# Values estimated by a neural network for known or invented materials (not first-principles results)

ML-HSE06 predicts that ZnGa2TeSe3 in P1 has an electronic contribution to the dielectric constant of 7.05.